ML-r2SCAN with HSE06 band edges gives Sc3CoC4 on SiGe(001) (remark: this method failed a lab check) a ΦBn of 0.42 eV.
ML-r2SCAN with HSE06 band edges predicts that Y5Sn3/c-BN (001) (remark: this method failed a lab check) has a ΦBn of 3.26 eV.
ML-r2SCAN with HSE06 band edges gives ErSb on diamond(111) (remark: this method failed a lab check; 4f levels left out) a ΦBn of 4.05 eV.
ML-r2SCAN with HSE06 band edges gives TiZn2/ZnTe (001) (remark: this method failed a lab check) a ΦBn of 1.29 eV.
ML-r2SCAN with HSE06 band edges predicts that Ti2Cu3/ZnO (0001) (remark: this method failed a lab check) has a ΦBn of -0.70 eV.
ML-r2SCAN with HSE06 band edges gives ErH2 on GaP(001) (remark: this method failed a lab check; 4f levels left out) a ΦBn of 0.79 eV.
ML-r2SCAN with HSE06 band edges predicts that GdSi2 on GaAs(001) (remark: this method failed a lab check; 4f levels left out) has a ΦBn of 0.51 eV.
ML-r2SCAN with HSE06 band edges predicts that VH2/Si (110) (remark: this method failed a lab check) has a ΦBn of 0.36 eV.
ML-r2SCAN with HSE06 band edges predicts that Rh3Se8/BAs (001) (remark: this method failed a lab check) has a ΦBn of 1.22 eV.
ML-r2SCAN with HSE06 band edges predicts that NbB2/SiGe (001) (remark: this method failed a lab check) has a ΦBn of 0.66 eV.
ML-r2SCAN with HSE06 band edges gives YNi/β-Ga2O3 (001) (remark: this method failed a lab check) a ΦBn of -0.10 eV.
ML-r2SCAN with HSE06 band edges gives Ta2Ni/InGaP2 (110) (remark: this method failed a lab check) a ΦBn of 0.83 eV.